Estimates from a network trained on simulations for possibly hypothetical materials (not simulated directly)

We ran ML-r2SCAN+rVV10 on a learned potential's paths on lanthanum vacancy hopping in AsLa3S3 in P213, cubic (ion charge: 2, path: the easiest) and found that its migration barrier is 1.50 eV.
We ran ML-r2SCAN+rVV10 on a learned potential's paths on selenium vacancy hopping in digallium triselenide in C2/c, monoclinic (ion charge: 3, path: the easiest) and found that its migration barrier is 1.09 eV.